Estimated by a model fitted to DFT

Task: estimate the estimated HSE06 result for a H_i interstitial beside an extra, interstitial fluorine atom in C in Fd-3m.
Answer: binding energy (positive if they attract) (F_i(-1) + H_i(+1) → F_i–H_i(0)) 2.63 eV

Q: What does ML-HSE06 give for oxygen in place of one silicon atom beside substitutional boron on the silicon sublattice in zinc-blende SiGe in F-43m (an ordered alloy)?
A: The fixed-charge binding energy (q = 0) is 0.4 eV.